Estimated by a model fitted to DFT

Crystal & Functional & Remark & Result \\
\hline
Cu(111)/Sn-terminated Ti2SnC(0001) interface & ML-estimated r²SCAN+rVV10 & this method has passed no lab check, and failed one on pairs that react & work of interfacial separation per unit area 2.4 J m-2 \\
hexagonal MnAs(10-10) on top of orthorhombic NiGe(001) & ML-estimated r²SCAN+rVV10 & - & interface separation energy 1.62 J m-2 \\
Fdd2 Y3Ge5(001) on Pm-3m Cu3Au(100) & ML-estimated r²SCAN+rVV10 & - & interface separation energy 2.71 J m-2 \\
orthorhombic Y3Ge5(010) on top of tetragonal HfH2(101) & ML-estimated r²SCAN+rVV10 & - & interface separation energy 1.81 J m-2 \\
orthorhombic Cu3Sn(100) on top of hcp Er(10-10) & ML-estimated r²SCAN+rVV10 & - & interface separation energy 2.77 J m-2 \\
Cu(111)/KBr(110) interface & ML-estimated r²SCAN+rVV10 & this method failed a lab check: a work of adhesion's change between two substrates & work of interfacial separation per unit area 0.44 J m-2 \\
β-Co(111) on top of cubic NaF(100) & ML-estimated r²SCAN+rVV10 & this method failed a lab check: work of separation & interface separation energy 0.38 J m-2 \\
I41/amd Mo2N(100) on P63/mmc SrAgP(10-10) & ML-estimated r²SCAN+rVV10 & this method failed a lab check: work of separation & interface separation energy 1.55 J m-2 \\
cubic Fe(100) on top of tetragonal CdGeAs2(110) & ML-estimated r²SCAN+rVV10 & this method failed a lab check: work of separation & interface separation energy 2.63 J m-2 \\
B2 TbZn(110) on top of monoclinic Co2Al9(011) & ML-estimated r²SCAN+rVV10 & - & interface separation energy 2.47 J m-2 \\
P4/nmm ZrS(001) on Fm-3m NdTe(100) & ML-estimated r²SCAN+rVV10 & - & interface separation energy 0.74 J m-2 \\
orthorhombic P(010) on top of rhombohedral CdCN2(01-12) & ML-estimated r²SCAN+rVV10 & - & interface separation energy 0.38 J m-2 \\
WC-type ZrTe(10-10) on top of α-Th(100) & ML-estimated r²SCAN+rVV10 & - & interface separation energy 1.58 J m-2 \\
Al(001)/W-terminated WC(0001) interface & ML-estimated r²SCAN+rVV10 & this method has passed no lab check, and failed one on pairs that react & work of interfacial separation per unit area 4.21 J m-2 \\
cubic CoAl(110) on top of monoclinic ScTaO4(010) & ML-estimated r²SCAN+rVV10 & this method failed a lab check: work of separation & interface separation energy 0.94 J m-2 \\
face-centered cubic Ag(100) on top of PbFCl-type NdSF(001) & ML-estimated r²SCAN+rVV10 & this method failed a lab check: work of separation & interface separation energy 1 J m-2 \\
rhombohedral RbLuO2(0001) on top of orthorhombic CsCuO(110) & ML-estimated r²SCAN+rVV10 & - & interface separation energy 0.54 J m-2 \\
γ-Mg2GeO4(110) on top of cubic PtP2(110) & ML-estimated r²SCAN+rVV10 & - & interface separation energy 1.75 J m-2 \\
Fm-3m NiSi2(111) on R-3m RbLuO2(0001) & ML-estimated r²SCAN+rVV10 & this method failed a lab check: work of separation & interface separation energy 0.56 J m-2 \\
orthorhombic PtO2(110) on top of cubic SnF3(100) & ML-estimated r²SCAN+rVV10 & - & interface separation energy 0.91 J m-2 \\
cubic Laves phase YPt2(110) on top of cubic HfW2(110) & ML-estimated r²SCAN+rVV10 & - & interface separation energy 5.06 J m-2 \\
monoclinic NbTe2(10-1) on top of hexagonal Ti(10-10) & ML-estimated r²SCAN+rVV10 & - & interface separation energy 2.17 J m-2 \\
tetragonal Rb2CaH4(001) on top of orthorhombic PtGeSe(010) & ML-estimated r²SCAN+rVV10 & - & interface separation energy 0.32 J m-2 \\
AgMg(110) on BN(0001) (layered boron nitride structure) & ML-estimated r²SCAN+rVV10 & this method failed its lab check & work of interfacial separation per unit area 0.3 J m-2 \\